{"formula": "amorphous Al96Ta4 oxide", "xc": "ML-r2SCAN+rVV10", "remark": "a learned potential made the glass", "formation energy [eV/atom]": -3.22}
{"formula": "amorphous Ge52B42Au6", "xc": "ML-r²SCAN", "remark": "a learned potential made the glass", "formation energy [eV/atom]": 0.26}
{"formula": "amorphous Sb–Te–Se–S (31 at.% Sb, 3 at.% Te, 57 at.% Se and 9 at.% S)", "xc": "ML-r2SCAN+rVV10", "remark": "a learned potential made the glass", "formation energy [eV/atom]": -0.11}
{"formula": "amorphous Ta–B–P–Te (7 at.% Ta, 58 at.% B, 23 at.% P and 12 at.% Te)", "xc": "ML-r²SCAN", "remark": "a learned potential made the glass", "formation energy [eV/atom]": -0.04}
{"formula": "amorphous Ge–As–Se–S (25 at.% Ge, 44 at.% As, 27 at.% Se and 4 at.% S)", "xc": "ML-r2SCAN+rVV10", "remark": "a learned potential made the glass", "formation energy [eV/atom]": -0.02}
{"formula": "amorphous Ge56Si31Al13 oxide", "xc": "ML-r2SCAN+rVV10", "remark": "a learned potential made the glass", "formation energy [eV/atom]": -2.27}
{"formula": "amorphous Zr63Hf16Al14Si7 oxynitride with 11% N", "xc": "ML-r2SCAN+rVV10", "remark": "a learned potential made the glass", "formation energy [eV/atom]": -3.33}
{"formula": "amorphous lanthanum aluminum oxide (Al/(La+Al) = 0.47)", "xc": "ML-r2SCAN+rVV10", "remark": "a learned potential made the glass", "formation energy [eV/atom]": -3.52}
{"formula": "amorphous Co–Cr–Si–B (13 at.% Co, 7 at.% Cr, 50 at.% Si and 30 at.% B)", "xc": "ML-r²SCAN", "remark": "a learned potential made the glass", "formation energy [eV/atom]": 0.15}
{"formula": "amorphous Zr–Ca–S (19 at.% Zr, 13 at.% Ca and 68 at.% S)", "xc": "ML-r2SCAN+rVV10", "remark": "a learned potential made the glass", "formation energy [eV/atom]": -1.36}
{"formula": "amorphous Zn43W28Si16Al13 oxide", "xc": "ML-r2SCAN+rVV10", "remark": "a learned potential made the glass", "formation energy [eV/atom]": -2.28}
{"formula": "amorphous AlHfMgOx (Al:Hf:Mg = 52:30:18)", "xc": "ML-r2SCAN+rVV10", "remark": "a learned potential made the glass", "formation energy [eV/atom]": -3.36}
{"formula": "amorphous indium zinc gallium oxide (In0.49Zn0.29Ga0.22O1.355)", "xc": "ML-r2SCAN+rVV10", "remark": "a learned potential made the glass", "formation energy [eV/atom]": -1.77}
{"formula": "amorphous titanium hafnium oxide (Hf/(Ti+Hf) = 0.25)", "xc": "ML-r2SCAN+rVV10", "remark": "a learned potential made the glass", "formation energy [eV/atom]": -3.42}
{"formula": "amorphous Zn–Si–Te–S (22 at.% Zn, 3 at.% Si, 39 at.% Te and 36 at.% S)", "xc": "ML-r2SCAN+rVV10", "remark": "a learned potential made the glass", "formation energy [eV/atom]": -0.27}
{"formula": "amorphous SiLiBOx (Si:Li:B = 65:20:15)", "xc": "ML-r2SCAN+rVV10", "remark": "a learned potential made the glass", "formation energy [eV/atom]": -2.84}
{"formula": "amorphous Y at 3.219 g/cm³", "xc": "ML-r2SCAN+rVV10", "remark": "a learned potential made the glass", "formation energy [eV/atom]": 0.14}
{"formula": "amorphous Zn54Mo20Ga16Sn10 oxide", "xc": "ML-r2SCAN+rVV10", "remark": "a learned potential made the glass", "formation energy [eV/atom]": -1.88}
{"formula": "amorphous Ni–W–La (43 at.% Ni, 40 at.% W and 17 at.% La)", "xc": "ML-r²SCAN", "remark": "a learned potential made the glass", "formation energy [eV/atom]": 0.18}
{"formula": "amorphous Ag–Co–Se (11 at.% Ag, 5 at.% Co and 84 at.% Se)", "xc": "ML-r2SCAN+rVV10", "remark": "a learned potential made the glass", "formation energy [eV/atom]": 0.04}
{"formula": "amorphous TiSrZrAlOx (Ti:Sr:Zr:Al = 59:19:15:7)", "xc": "ML-r2SCAN+rVV10", "remark": "a learned potential made the glass", "formation energy [eV/atom]": -3.41}
{"formula": "amorphous HfYOx (Hf:Y = 84:16)", "xc": "ML-r2SCAN+rVV10", "remark": "a learned potential made the glass", "formation energy [eV/atom]": -3.76}
{"formula": "amorphous GeTiTaOx (Ge:Ti:Ta = 72:17:11)", "xc": "ML-r2SCAN+rVV10", "remark": "a learned potential made the glass", "formation energy [eV/atom]": -2.13}
{"formula": "amorphous Sn92Sb8 oxide", "xc": "ML-r2SCAN+rVV10", "remark": "a learned potential made the glass", "formation energy [eV/atom]": -1.71}